Calculated results with some random noise added

Q: What does approximate HSE06 give for Ti on Hf's site next to a vacancy of Hf in baddeleyite-type HfO2 (remark: Ti_Hf–v_Hf(-4) may not be converged; Ti_Hf–v_Hf can rearrange into a lower defect; v_Hf(-4) may not be converged)?
A: The binding energy (positive if they attract) (Fermi level at mid-gap) is 0.81 eV.